# Properties predicted by machine learning for real and hypothetical materials (not simulated directly)

Mg2Ga2O5 [P-3m1], (0001) surface
functional: an ML model of the study of adsorption in HSE06+D4 (starting from r²SCAN's structures)
adsorption energy E_ads of OH calculated using HSE06 with the D4 dispersion correction: 2.81 eV

Pt2Ru2La [P-31m], (21-30) surface
functional: ML-RPBE
RPBE-calculated hydrogen adsorption energy ΔE_H*: -0.60 eV